Estimates for ideal, clean interfaces

formula & functional & remark & interfacial work of separation [J/m²] \\
\hline
lead(111)/anatase-structured titanium dioxide (101) & estimated r2SCAN+rVV10 & this method failed a lab check: a work of adhesion's change between two substrates & 0.4 \\
Ta$_5$N$_6$(0001)/ruthenium(0001) & estimated r2SCAN+rVV10 & - & 2.8 \\
Fddd TiGe2(111) on P4/mmm K2PtCl4(111) & estimated r2SCAN+rVV10 & this method failed a lab check: work of separation & 0.4 \\
Hf(0001) on Mo-ended Mo3Si(001) (A15 structure) & estimated r2SCAN+rVV10 & this method has passed no lab check, and failed one on pairs that react & 4.2 \\
Pm-3n Nb3Au(111) on Fm-3m GeTe(111) & estimated r2SCAN+rVV10 & this method failed a lab check: work of separation & 2.4 \\
indium monoselenide (0001) [P6$_3$/mmc]/molybdenum diselenide (0001) & estimated r2SCAN+rVV10 & - & 0.3 \\
P-3m1 Ag2F(01-11) on Pnma Ca2Ge(001) & estimated r2SCAN+rVV10 & this method failed a lab check: work of separation & 2.5 \\
rubidium auride (100)/magnesium aluminate (100) & estimated r2SCAN+rVV10 & - & 1.6 \\
titanium aluminum carbide 312 (0001)/ruthenium(10-10) & estimated r2SCAN+rVV10 & - & 5.5 \\
P6/mmm TiB2(10-11) on Pm-3m RuAl(110) & estimated r2SCAN+rVV10 & - & 4.7 \\
Hf(0001) on Na2O(111) (antifluorite structure) & estimated r2SCAN+rVV10 & this method failed a lab check: a work of adhesion's change between two substrates & 0.6 \\
iron palladium (101)/Y$_3$Ge$_4$(001) & estimated r2SCAN+rVV10 & - & 2.5 \\